# Values estimated by a neural network for known or invented materials

Fm-3m Al(110) on Fm-3m SnTe(110)
functional: ML-r2SCAN+rVV10 with HSE06 band edges
remark: this method failed a lab check
barrier height ΦBp: -0.03 eV

Im-3m Nb(110) on Fd-3m ZnCr2O4(110)
functional: ML-r2SCAN+rVV10 with HSE06 band edges
remark: this method failed a lab check
barrier height ΦBp: 2.45 eV

YPd3 (100) [Pm-3m]/RbO (011) [Immm] stack
functional: ML-r2SCAN+rVV10 with HSE06 band edges
remark: this method failed a lab check
barrier height ΦBp: 1.09 eV

MoC (10-11) [P-6m2]/LaScO3 (100) [Pnma] stack
functional: ML-r2SCAN+rVV10 with HSE06 band edges
remark: this method failed a lab check
barrier height ΦBp: 3.97 eV

Pnma NiGe(101) on Ibam SiS2(110)
functional: ML-r2SCAN+rVV10 with HSE06 band edges
remark: this method failed a lab check
barrier height ΦBp: 2.81 eV

Ag (100) [Fm-3m]/Ca3SnO (100) [Pm-3m] stack
functional: ML-r2SCAN+rVV10 with HSE06 band edges
remark: this method failed a lab check
barrier height ΦBp: -0.40 eV

Ni3S2 (01-12) [R32]/KDyS2 (10-14) [R-3m] stack
functional: ML-r2SCAN+rVV10 with HSE06 band edges
remark: this method failed a lab check; 4f levels left out
barrier height ΦBp: 1.75 eV

I4/mcm Zr2Si(211) on Ia-3 Gd2O3(110)
functional: ML-r2SCAN+rVV10 with HSE06 band edges
remark: this method failed a lab check; 4f levels left out
barrier height ΦBp: 4.23 eV